{"formula": "P6/mmm BaAg5(0001) on Pnma CaZrO3(001), fit 2", "xc": "ML-r2SCAN+rVV10 with HSE06 band edges", "remark": "this method failed a lab check", "electron barrier [eV]": 1.58}
{"formula": "LiGa(110)/YF3(010)", "xc": "ML-r2SCAN+rVV10 with HSE06 band edges", "remark": "this method failed a lab check", "electron barrier [eV]": 3.02}
{"formula": "Ag(110)/SrCaSi(001)", "xc": "ML-r2SCAN+rVV10 with HSE06 band edges", "remark": "this method failed a lab check", "electron barrier [eV]": 0.53}
{"formula": "Fm-3m TiN(100) on P21/c As2S3(010)", "xc": "ML-r2SCAN+rVV10 with HSE06 band edges", "remark": "this method failed a lab check", "electron barrier [eV]": 0.86}
{"formula": "Th(111)/LaAsTe(001)", "xc": "ML-r2SCAN+rVV10 with HSE06 band edges", "remark": "this method failed a lab check", "electron barrier [eV]": -0.13}
{"formula": "Pm-3m CoAl(111) on Fm-3m GeTe(100)", "xc": "ML-r2SCAN+rVV10 with HSE06 band edges", "remark": "this method failed a lab check", "electron barrier [eV]": 0.32}
{"formula": "P63/mmc Re(10-10) on R3m BaTiO3(11-20)", "xc": "ML-r2SCAN+rVV10 with HSE06 band edges", "remark": "this method failed a lab check", "electron barrier [eV]": 0.23}
{"formula": "In(101)/Si3Al(112) (P-4m2) [diamond structure (110)]", "xc": "ML-r2SCAN+rVV10 with HSE06 band edges", "remark": "this method failed a lab check", "electron barrier [eV]": 0.53}
{"formula": "VH2(111)/Ca2V2O7(001)", "xc": "ML-r2SCAN+rVV10 with HSE06 band edges", "remark": "this method failed a lab check", "electron barrier [eV]": 0.67}
{"formula": "Pt2Ge(10-10)/rhombohedral InSe(0001)", "xc": "ML-r2SCAN+rVV10 with HSE06 band edges", "remark": "this method failed a lab check", "electron barrier [eV]": 0.02}
{"formula": "Tl(0001)/rhombohedral Ga2O3(0001)", "xc": "ML-r2SCAN+rVV10 with HSE06 band edges", "remark": "this method failed a lab check", "electron barrier [eV]": 1.24}
{"formula": "C2/m TaSb2(10-1) on I4/mcm BaS2(100)", "xc": "ML-r2SCAN+rVV10 with HSE06 band edges", "remark": "this method failed a lab check", "electron barrier [eV]": 1.71}
{"formula": "TaMoN(001)/BeS(100), coincidence cell 2", "xc": "ML-r2SCAN+rVV10 with HSE06 band edges", "remark": "this method failed a lab check", "electron barrier [eV]": 1.40}
{"formula": "Ti5Se4(110)/MgTiO3(10-14)", "xc": "ML-r2SCAN+rVV10 with HSE06 band edges", "remark": "this method failed a lab check", "electron barrier [eV]": 0.67}
{"formula": "MgAg(110)/CaMg2As2(0001), coincidence cell 3", "xc": "ML-r2SCAN+rVV10 with HSE06 band edges", "remark": "this method failed a lab check", "electron barrier [eV]": 0.99}
{"formula": "P4/mbm Nb3Si2(110) on P21/c As2Se3(010), fit 2", "xc": "ML-r2SCAN+rVV10 with HSE06 band edges", "remark": "this method failed a lab check", "electron barrier [eV]": 1.22}
{"formula": "MoP(0001)/ThO2(111)", "xc": "ML-r2SCAN+rVV10 with HSE06 band edges", "remark": "this method failed a lab check", "electron barrier [eV]": 1.94}
{"formula": "TaSi2(10-11)/Li3As(0001)", "xc": "ML-r2SCAN+rVV10 with HSE06 band edges", "remark": "this method failed a lab check", "electron barrier [eV]": 0.14}
{"formula": "Pd3Sn(110)/rhombohedral Ga2O3(10-11)", "xc": "ML-r2SCAN+rVV10 with HSE06 band edges", "remark": "this method failed a lab check", "electron barrier [eV]": 1.25}
{"formula": "NdSe(100)/BaO(100), coincidence cell 2", "xc": "ML-r2SCAN+rVV10 with HSE06 band edges", "remark": "this method failed a lab check; 4f levels left out", "electron barrier [eV]": -0.10}
{"formula": "Fm-3m Co2MnGa(100) on P2/c InTaO4(010)", "xc": "ML-r2SCAN+rVV10 with HSE06 band edges", "remark": "this method failed a lab check", "electron barrier [eV]": 1.48}
{"formula": "AlB2-type YSi2(10-11)/Bi4Si3O12(110)", "xc": "ML-r2SCAN+rVV10 with HSE06 band edges", "remark": "this method failed a lab check", "electron barrier [eV]": 1.86}
{"formula": "P63/mcm Hf5Si3(10-10) on F-43m BAs(111)A, fit 4", "xc": "ML-r2SCAN+rVV10 with HSE06 band edges", "remark": "this method failed a lab check", "electron barrier [eV]": 1.07}
{"formula": "Co2Si(100)/CuNbO3(021)", "xc": "ML-r2SCAN+rVV10 with HSE06 band edges", "remark": "this method failed a lab check", "electron barrier [eV]": 0.68}
{"formula": "YGe3(001)/Cs2TeBr6(100)", "xc": "ML-r2SCAN+rVV10 with HSE06 band edges", "remark": "this method failed a lab check", "electron barrier [eV]": 0.68}
{"formula": "Rh(111)/Rb2PbCl6(100)", "xc": "ML-r2SCAN+rVV10 with HSE06 band edges", "remark": "this method failed a lab check", "electron barrier [eV]": 0.25}
{"formula": "Pd5B2(100)/Ba2HfS4(001)", "xc": "ML-r2SCAN+rVV10 with HSE06 band edges", "remark": "this method failed a lab check", "electron barrier [eV]": -0.29}
{"formula": "I41md NbP(001) on I41/a CaWO4(001)", "xc": "ML-r2SCAN+rVV10 with HSE06 band edges", "remark": "this method failed a lab check", "electron barrier [eV]": 1.00}
{"formula": "HoRh(110)/Rb2Te(110)", "xc": "ML-r2SCAN+rVV10 with HSE06 band edges", "remark": "this method failed a lab check; 4f levels left out", "electron barrier [eV]": 0.25}
{"formula": "ZrNi3(0001)/CdP2(100)", "xc": "ML-r2SCAN+rVV10 with HSE06 band edges", "remark": "this method failed a lab check", "electron barrier [eV]": 0.92}
{"formula": "Ti(0001)/CsO(011)", "xc": "ML-r2SCAN+rVV10 with HSE06 band edges", "remark": "this method failed a lab check", "electron barrier [eV]": 2.52}
{"formula": "Ta2Si(112)/Bi2O2Te(103)", "xc": "ML-r2SCAN+rVV10 with HSE06 band edges", "remark": "this method failed a lab check", "electron barrier [eV]": -0.40}